The following values are all machine-learning estimates of the named functional's results, rather than calculations or measurements. Some random noise has been added.

Density functional theory with ML-HSE06 puts the binding energy (separated minus paired, all defects neutral) for the nearest-neighbour configuration of substitutional As on the C site and one W atom in place of a host Si atom in SiC (F-43m) at 1.3 eV.
Our ML-HSE06 estimate of the neutral-pair binding energy (positive when the pair is more stable than its separate neutral parts) for the nearest-neighbour configuration of substitutional C on the Se site and the Hf_i defect in ZnSe (F-43m) is 4.6 eV.
At the ML-HSE06 level, the association energy (energy released on pairing, with all species neutral) for Br substituting for Se in the first coordination shell of an extra W atom on the monolayer in monolayer MoSe2 is 2.4 eV.
In the ML-HSE06 description of a defect pair in WSe2 (P63/mmc) with one Nb atom in an interstitial position next to the Ti_i defect, the complex binding energy (sum of the two neutral formation energies minus that of the neutral pair) is 1.4 eV.
[ML-HSE06] The pairwise binding energy for an extra Ta atom between lattice sites and substitutional Mo on the Zn site on neighbouring sites in ZnS (F-43m) (remark: all defects neutral) is 2.69 eV.
Evaluating the defect binding energy (pair and separate parts all uncharged, positive means bound) for one Li atom in place of a host Cu atom in the first coordination shell of Ti occupying one Cu site in Cu2O (Pn-3m) with ML-HSE06 gives 0.9 eV.
Q: What is the ML-HSE06 binding energy (drop in energy from two distant neutral defects to one neutral pair) for a single Cl atom replacing Te paired with Br on the Te sublattice at nearest-neighbour distance in CdTe (F-43m)? A: 0.2 eV.
Modelling an extra Pt atom between lattice sites in the first coordination shell of a single Sb atom replacing As in GaAs (F-43m) (remark: all defects neutral) with ML-HSE06, one finds that the binding energy is 0.0 eV.
Note on Li substituting for Mo immediately neighbouring one Co atom in an interstitial position in bulk 2H-MoS2: association energy (energy released on pairing, with all species neutral) with ML-HSE06 is 2.7 eV.
At the ML-HSE06 level, the pair binding strength (energy by which the neutral pair lies below its separate neutral constituents) for a defect pair in ZrSiO4 (I41/amd) with the Na interstitial next to a single Sb atom replacing O is 2.85 eV.
Modelling a single Bi atom replacing Mg directly beside the Mg monovacancy in rock-salt MgO with ML-HSE06, one finds that the neutral-state binding energy is about 4.99 eV.
The ML-HSE06 functional places the pair binding energy (neutral charge states, negative if unbound) for a single Be atom replacing Al adjacent to the C_i defect in zinc-blende AlAs at about 1.31 eV.
The pairwise binding energy for N on the O sublattice as a nearest neighbour of substitutional Fe on the Sn site in rutile SnO2 (remark: all defects neutral), according to ML-HSE06, is 1.79 eV.
System: the nearest-neighbour pair of an extra Mn atom on the monolayer and one Au atom in place of a host Mo atom in monolayer MoS2; functional: ML-HSE06; pair dissociation energy (energy needed to split the neutral pair into isolated neutral defects): 4.29 eV.
The defect-pair binding energy (all species neutral, positive for attraction) that ML-HSE06 assigns to monolayer WS2 containing one Ti atom adsorbed on the sheet and the Co-on-W substitution as nearest neighbours is 4.8 eV.
The table lists the ML-HSE06 binding energy (separated minus paired, all defects neutral) for a defect pair in monolayer MoSe2 with the Cd-on-Mo substitution next to a single Li atom replacing Mo as about 1.06 eV.
As for substitutional Zn on the Ti site and the O_i defect side by side in SrTiO3 (I4/mcm), the pair stabilization energy (energy saved by combining two neutral defects into a neutral complex) with ML-HSE06 comes out at 0.4 eV.
Result for the Ta interstitial in the first coordination shell of one Ru atom in place of a host Si atom in hafnon, HfSiO4, ML-HSE06 level, binding energy (drop in energy from two distant neutral defects to one neutral pair): 8.2 eV.
